Co6TiSi6 (space group P6/mmm) by ML-r²SCAN -> elastic tensor component C33 481 GPa
Cu2Ge2AsP3 (space group C2) by ML-r²SCAN -> elastic tensor component C33 127 GPa
Ti6TlIn (space group I4/mmm) by ML-r²SCAN -> elastic tensor component C33 149 GPa
La2CrRh3P4 (space group P-4m2) by ML-r²SCAN -> elastic tensor component C33 226 GPa
AgPd2Y2 (space group P4/mbm) by ML-r²SCAN -> elastic tensor component C33 119 GPa
ZnAu2CoSc4 (space group R-3m) by ML-r²SCAN -> elastic tensor component C33 175 GPa
Rh2BiMnO8 (space group I4mm) by ML-r2SCAN+U -> elastic tensor component C33 405 GPa
Zn5FeN6 (space group C2/m) by ML-r²SCAN -> elastic tensor component C33 274 GPa